Approximate values from a learned model for real and hypothetical materials (not first-principles results).

Q: What does ML-r²SCAN give for Ag2NiSnS4 (space group P1)?
A: The average electron effective mass is 1.7 m_e.

Q: What does ML-r²SCAN give for B38Fe48Ta8W6 metallic glass (remark: a learned potential made the glass)?
A: The per-atom formation energy is 0.0 eV per atom.

Task: estimate the ML-r²SCAN result for RhO2 on an InGaP2(001) substrate.
Answer: interface energy per unit area -3.2 J m⁻²

Task: estimate the ML-r2SCAN+rVV10 result for CdBr2 (space group P3m1) (at 300 K).
Answer: lattice thermal conductivity κ_l in the absence of isotopic disorder 1.6 W/m·K

Q: What does ML-r²SCAN give for SrPtIr (011) (space group Imma)?
A: The r²SCAN adsorption energy of O is -0.9 eV.

Q: What does ML-r2SCAN+rVV10 give for ordered Rb2Na0.5Li0.5PaS4 (space group R3) (at a temperature of 300 K)?
A: The lattice thermal conductivity κ_l in the absence of isotopic disorder is 1.0 W/m·K.

Q: What does ML-r²SCAN give for Ti4Ni5Al (space group P4/mmm)?
A: The bulk modulus K is 170 GPa.

Q: What does ML-r2SCAN+rVV10 give for the (001) surface of SrBeV2P2O12 (space group P-1)?
A: The IP is 7.3 eV.

Q: What does ML-r2SCAN+rVV10 with HSE06 band edges give for BaTiO3(100) [Amm2] on a Si3Ru(110) [P-4m2] [diamond structure (100)] substrate?
A: The valence-band edge of BaTiO3 above that of Si3Ru is -2.9 eV.

Task: estimate the ML-r2SCAN+rVV10 result for Rb6F5Cl (space group C2/m).
Answer: effective hole mass 8 m_e

Task: estimate the ML-r2SCAN+rVV10 result for Ba2MgTeS2 (space group Pnma).
Answer: predicted bandgap 2.1 eV

Task: estimate the ML-r2SCAN+rVV10 with HSE06 band edges result for the Co2Si(100) [Pnma]/PbZrO3(001) [Pbam] interface (remark: this method failed a lab check).
Answer: Φ_Bn 1.2 eV

Task: estimate the ML-HSE06 on a learned potential's paths result for K diffusing interstitially in K2S3 (space group Cmc21) (ion charge: 1, path: the easiest).
Answer: activation barrier for hopping 0.2 eV

Q: What does ML-r2SCAN+U give for Sr3YSbS6 (space group R-3c)?
A: The effective hole mass is 1.1 m_e.

Task: estimate the ML-r²SCAN result for Y4In8Pd2Pt3Rh3 (space group Cmmm).
Answer: bulk modulus K 116 GPa

Task: estimate the ML-r2SCAN+rVV10 result for a-P0.46Ta0.37Y0.17O2.33 (remark: a learned potential made the glass).
Answer: per-atom formation energy -2.9 eV per atom

Task: estimate the ML-r²SCAN result for crystalline Rh3Nb/ZrO2 (remark: a learned potential made the glass; this method failed a lab check).
Answer: effective work function (EWF) 4.3 eV

Task: estimate the ML-r²SCAN result for LiHf2Ti4C3S6 (space group C2/m).
Answer: bulk modulus K 68 GPa

Task: estimate the ML-r2SCAN+rVV10 result for a-Al0.56Y0.23Hf0.21O1.605 (remark: a learned potential made the glass).
Answer: Young's modulus 138 GPa

Task: estimate the ML-HSE06 + SOC result for the Zn0.8125Cd0.1875Te/In0.5Ga0.5Sb interface, strained to In0.25Al0.75Sb (001) (remark: this method failed a lab check).
Answer: conduction-band edge of In0.5Ga0.5Sb above that of Zn0.8125Cd0.1875Te -0.7 eV

Task: estimate the ML-r2SCAN+rVV10 result for Li2MgAs2 (space group R-3m).
Answer: predicted bandgap 0.0 eV

Task: estimate the ML-r2SCAN with HSE06 band edges result for Ni_In in LaInO3 (space group Pnma) (remark: further charges may be stable).
Answer: charge-state transition level (-1/0) referenced to the VBM 1.7 eV

Q: What does ML-r²SCAN give for Ni3MgGaGe (space group P-6m2)?
A: The formation energy from the elements is -0.3 eV per atom.

Task: estimate the ML-r²SCAN result for ReRh2Pt2 (10-1) (space group C2/m).
Answer: electron work function 5.0 eV